Estimated by a model fitted to DFT

Within ML-predicted HSE06, As on Si's site next to interstitial N in α-quartz SiO2 (remark: shallow levels aren't counted) is found to have a transition level below conduction band (+2/+1) of 7.06 eV.
Sn on Hf's site next to interstitial vanadium (V, which isn't a vacancy) in HfO2 (Pca21) was studied in surrogate hybrid DFT (HSE06) (remark: shallow levels aren't counted), where its (+/2+) charge transition level below the CBM equals 2.85 eV.
Within estimated HSE06, a nearest-neighbor pair of substitutional tungsten on the gallium sublattice and boron replacing a gallium atom in wurtzite GaN (remark: shallow levels aren't counted) is found to have a +3/+2 thermodynamic level below the CBM of 1.9 eV.
An extra C atom between lattice sites directly beside interstitial Na in β-Ga2O3 was studied in ML-HSE06 (remark: shallow levels aren't counted), where its energy of the +2/+1 transition below the conduction band bottom equals 1.35 eV.
Interstitial Co in the first coordination shell of a single Pt atom replacing Si in silicon was studied in ML-estimated HSE06 (remark: shallow levels aren't counted), where its energy of the 0/-1 transition below the conduction band bottom equals 0.28 eV.
Within ML-predicted HSE06, an interstitial C atom with an extra Fe atom between lattice sites as its nearest neighbour in 4H-SiC (remark: shallow levels aren't counted) is found to have a transition level below conduction band (+1/0) of 1.37 eV.
Within ML-predicted HSE06, a single Zr atom replacing Sn adjacent to an extra Cr atom between lattice sites in rutile SnO2 (remark: shallow levels aren't counted) is found to have a ε(+3/+2) measured down from the conduction band edge of 1.34 eV.
Within ML-estimated HSE06, Ca on Al's site next to interstitial N in 2H-AlN (remark: shallow levels aren't counted) is found to have a transition level below conduction band (-2/-4) of 0.28 eV.
The nearest-neighbour configuration of one Hf atom in place of a host Ga atom and the S_As substitutional defect in zinc-blende GaAs was studied in surrogate HSE06 (remark: shallow levels aren't counted), where its +2/0 level below the conduction band minimum equals 0.31 eV.
Substitutional F on the As site and Se substituting for As side by side in zinc-blende BAs was studied in surrogate HSE06 (remark: shallow levels aren't counted), where its transition level below conduction band (+1/0) equals 0.85 eV.
Within ML-HSE06, the first-neighbour pair formed by Ta occupying one W site and Ta substituting for W in bulk 2H-WSe2 (remark: shallow levels aren't counted) is found to have a transition level below conduction band (-1/-2) of 1.05 eV.
The Cl_N-B_i pair in h-BN was studied in surrogate HSE06 (remark: shallow levels aren't counted), where its +1/0 level below the conduction band minimum equals 1.87 eV.
A nearest-neighbor pair of a Cr_i interstitial and La on the Al site in corundum (Al2O3) was studied in ML-estimated HSE06 (remark: shallow levels aren't counted), where its +1/0 level below the conduction band minimum equals 2.84 eV.
Within ML-HSE06, a single O atom replacing As directly beside a vacant Ga site in In0.5Ga0.5As, with In and Ga in alternate (001) planes (the real alloy is mostly random) (remark: shallow levels aren't counted) is found to have a transition level below conduction band (-1/-2) of 0.27 eV.
The Cu_Si-F_O pair in orthorhombic Si2N2O was studied in surrogate HSE06 (remark: shallow levels aren't counted), where its energy of the 0/-1 transition below the conduction band bottom equals 4.97 eV.
Sn at a Ge site next to Sn at a Ge site in α-quartz GeO2 (P3121) was studied in ML-estimated HSE06 (remark: shallow levels aren't counted), where its CBM-referenced depth of ε(+1/0) equals 5.16 eV.